Machine-learning estimates, not calculations

At the ML-r2SCAN+rVV10 level, a film of cubic Co(111) on cubic Xe(110) (remark: this method failed a lab check: work of separation) shows a work of separation of 0.28 J/m².

At the ML-r2SCAN+rVV10 level, a film of cubic Cu<sub>3</sub>VS<sub>4</sub>(110) on cubic SrTiO<sub>3</sub>(110) shows a work of separation of 0.85 J/m².

At the ML-r2SCAN+rVV10 level, a film of cubic PtIn<sub>2</sub>(110) on hexagonal Zr<sub>5</sub>Si<sub>3</sub>(10-10) shows a work of separation of 2.9 J/m².

According to ML-r2SCAN+rVV10, P6/mmm SrPd5(10-10) on Fdd2 PdF4(010) (remark: this method failed a lab check: work of separation) has a work of separation of 3.98 J/m².

According to ML-r2SCAN+rVV10, a film of orthorhombic BaPd(010) on trigonal BaMg<sub>2</sub>As<sub>2</sub>(10-11) (remark: this method failed a lab check: work of separation) has a work of separation of 0.8 J/m².

According to ML-r2SCAN+rVV10, a film of cubic Fe(110) on monoclinic GaTe(20-1) (remark: this method failed a lab check: work of separation) has a work of separation of 1.14 J/m².

At the ML-r2SCAN+rVV10 level, a film of tetragonal TaTe<sub>4</sub>(100) on tetragonal AgInS<sub>2</sub>(110) (remark: this method failed a lab check: work of separation) shows a work of separation of 0.39 J/m².

At the ML-r2SCAN+rVV10 level, a film of hexagonal ZrB<sub>2</sub>(10-11) on tetragonal MoO<sub>2</sub>(001) shows a work of separation of 2.74 J/m².

At the ML-r2SCAN+rVV10 level, a film of W(111) (Im-3m) on orthorhombic NiGe(101) shows a work of separation of 3.98 J/m².

According to ML-r2SCAN+rVV10, a film of cubic Nb(110) on cubic YP(100) has a work of separation of 2.44 J/m².

At the ML-r2SCAN+rVV10 level, a film of cubic YAg(110) on tetragonal MgF<sub>2</sub>(110) (remark: this method failed a lab check: work of separation) shows a work of separation of 0.93 J/m².

According to ML-r2SCAN+rVV10, a film of orthorhombic FeB(110) on monoclinic Ni<sub>3</sub>Sn<sub>4</sub>(001) has a work of separation of 2.81 J/m².

According to ML-r2SCAN+rVV10, a film of cubic NiAl(110) on cubic PrPt<sub>2</sub>(110) has a work of separation of 3.05 J/m².

At the ML-r2SCAN+rVV10 level, P63/mmc Pt2B(10-10) on P-4m2 InGaP2(100) [zincblende (110)] (remark: this method failed a lab check: work of separation) shows a work of separation of 1.92 J/m².

At the ML-r2SCAN+rVV10 level, a film of hexagonal Cd(10-10) on cubic Ti<sub>3</sub>AlN(100) shows a work of separation of 2.13 J/m².

According to ML-r2SCAN+rVV10, a film of monoclinic Ni<sub>5</sub>Ge<sub>3</sub>(100) on cubic Na<sub>2</sub>S(110) (remark: this method failed a lab check: work of separation) has a work of separation of 1.16 J/m².